Surrogate-model predictions for materials that may not exist:

Na (110) in contact with Li2SiO3 (100) by ML-r2SCAN+rVV10 (remark: this method failed a lab check) → work of separation W_sep 0.26 J m⁻²
Co(0001) on TiO2(101) (anatase structure) by ML-r2SCAN+rVV10 with HSE06 band edges → Schottky barrier Φ_n 0.18 eV
Ge3PoS8 (R-3m) by ML-r2SCAN+rVV10 → m_h 0.96 m₀
monoclinic SrTiSi2O7 (P21/c, #14) by ML-HSE06 → estimated energy gap 5.08 eV
ScGa2 on BeTe(001) by ML-r2SCAN with HSE06 band edges (remark: this method failed a lab check) → Schottky barrier Φ_n 1.55 eV
rhombohedral Sn7Y6SeF30 (R-3, #148) by ML-r2SCAN → m_e* 2.40 m₀
monoclinic C3H6N7NaO2 (C2/c, #15), N_i migration, ion charge: 2, path: the easiest by ML-HSE06 on a learned potential's paths → migration energy barrier 0.74 eV
(01-15)-oriented rhombohedral Y4Ti2NiAu2SeN4 surface (R-3m, #166) by ML-r2SCAN → WF 3.08 eV